Machine-learning estimates, not calculations

Q: What does ML-estimated r2SCAN+rVV10 give for the β-W(100)/tetragonal CsAuCl₃(001) interface (remark: this method failed a lab check: work of separation)?
A: The work of separation per unit area is 0.66 J/m2.